{"formula": "hexagonal Zn(0001) contact to orthorhombic PtGeSe(010)", "xc": "ML-r2SCAN+rVV10 with HSE06 band edges", "remark": "this method failed a lab check", "electron barrier [eV]": 0.21}
{"formula": "cubic Co2MnSi(110) contact to cubic Y2O3(110)", "xc": "ML-r2SCAN+rVV10 with HSE06 band edges", "remark": "this method failed a lab check", "electron barrier [eV]": 2.13}
{"formula": "trigonal Ag2F(10-10) contact to cubic SrTe(100)", "xc": "ML-r2SCAN+rVV10 with HSE06 band edges", "remark": "this method failed a lab check", "electron barrier [eV]": 1.71}
{"formula": "TaN(10-10) (P-6m2) contact to orthorhombic MgTi2O5(001)", "xc": "ML-r2SCAN+rVV10 with HSE06 band edges", "remark": "this method failed a lab check", "electron barrier [eV]": 1.39}